Note: every value here is a machine-learned estimate of the named method's result; none was calculated or measured. Some random noise has been added.

The short answer is that the ML-predicted r²SCAN interfacial work of separation (both surfaces relaxed, impurity retained by the one that binds it more strongly) for Ti(0001) deposited over a sheet density of 9.9e14 oxygen atoms per cm² on ScN(001) (rock salt structure) (remark: not checked against measurements) is 2.25 J m-2.
For the complex formed by an Al interstitial defect and a Zr-for-La substitution (Al(i)–Zr(La)) in hexagonal lanthanum sesquioxide, the E_bind for neutral pair from neutral constituents (> 0 is attractive) expected from ML-predicted HSE is 0.33 eV.
In this work, the relaxed separation energy per unit area for Nb(110) in contact with HfO2(101) (tetragonal zirconia structure) across an interface containing 5.9 atoms/nm² of chromium (remark: this method failed a lab check: a work of adhesion's change between two substrates) at the ML-predicted r2SCAN+rVV10 level is 1.5 J m-2.
For nitrogen substituting for Si at the SiGe(001) face beneath a layer of HfMo2 (relaxed from COD 1522747) (remark: an idealized interface), we find the ML-predicted r²SCAN segregation energy (dopant energy at the best interface site minus that inside the semiconductor) to be -2.3 eV.
We report the ML-predicted r²SCAN interface segregation energy for the LaC2 (relaxed from COD 4124622)/Si(001) interface with one oxygen atom in an interstitial position (remark: an idealized interface) as -1.74 eV.
The ML-predicted r²SCAN work of separation for NaTaO3(120) (orthorhombic perovskite structure) coated with Pd(001), with boron at a dose of 1.4e15 cm^-2 at the boundary (remark: not checked against measurements) is 1.0 J m-2.
System: Fe on Si's site next to S on Ge's site in zinc-blende SiGe (F-43m, an ordered alloy); functional: ML-predicted HSE; binding energy E_b (neutral defects, positive means attraction): 2.2 eV.
[ML-predicted HSE] The binding energy (neutral pair from neutral constituents, isolated defects minus complex) for the Ag_i–H_i pair in 2H-tungsten diselenide (No. 194) is about 0.92 eV.
